{"compound": "HfPtSe4", "space_group": "P2/m, No. 10", "method": "ML-r2SCAN+rVV10", "estimated band gap [eV]": 0.29}
{"compound": "YInO3(11-20) (P6_3cm)/InSe(0001) (P6_3/mmc) heterointerface", "method": "ML-r2SCAN+rVV10 with HSE06 band edges", "valence offset (film less substrate) [eV]": -0.78}
{"compound": "β-Al0.75Ga1.25O3/β-Lu2O3 on β-Al0.5Ga1.5O3(−201)", "method": "an ML model of a dielectric-dependent hybrid + spin-orbit coupling", "remark": "this method failed a lab check", "hole barrier from the first layer into the second [eV]": -0.82}
{"compound": "Zn2GeSiSb4", "space_group": "I-4, No. 82", "method": "ML-r²SCAN", "mean lattice thermal conductivity with one isotope of each element at 300 K by the Boltzmann equation in r2SCAN [W/(m K)]": 18.3}
{"compound": "ordered Mg0.5Cd0.5Te", "space_group": "Cm, No. 8", "system": "cobalt substitutional on tellurium (Co_Te), defect formation energy minimized over growth conditions", "method": "ML-r2SCAN+rVV10 with HSE06 band edges", "remark": "further charges may be stable", "formation energy with Fermi level in mid gap [eV]": 2.68}
{"compound": "KNa3Al4Te6", "space_group": "C2/m", "system": "(100) surface", "method": "ML-r2SCAN+rVV10", "surface energy [J/m2]": 0.35}
{"compound": "HfAl2Se5", "space_group": "R3m, No. 160", "method": "ML-r2SCAN+rVV10", "energy of formation [eV/atom]": -1.16}
{"compound": "C13H12Br2N2Zn", "space_group": "P-1", "system": "(20-1) surface, from the bulk band edges", "method": "ML-HSE06", "ionization energy [eV]": 6.48}